Estimates, from a fitted model

# ML-estimated linear thermal expansion coefficient [10⁻⁶ K⁻¹]; ML-estimated total thermal conductivity [W/(m K)]; ML-estimated enthalpy of formation from the elements [eV/atom]; ML-estimated Debye characteristic temperature [K]; ML-estimated melting point [K]
CCe = 9.1 11 -0.47 286 2133
ErCrWO₆ = 7.0 2.8 -2.8 468 2072
MgSb (space group Pbca) = 13.2 2.9 -0.37 248 983
Ba₂HoNbO₆ = 7.6 3.0 -3.4 440 2732
Cl₄O₅ = 42.5 2.0 -0.07 176 206
Fe₁.₄₄Ru₀.₅₆ (space group Pm-3m) = 10.4 40 0.06 454 1682
Al₀.₉₂₁₈Ga₀.₀₈₀₂Fe₀.₀₀₃HO₂ = 9.2 7.0 -2.5 868 1327
La₇Se₂F₁₇ = 15.2 2.6 -4.2 333 1691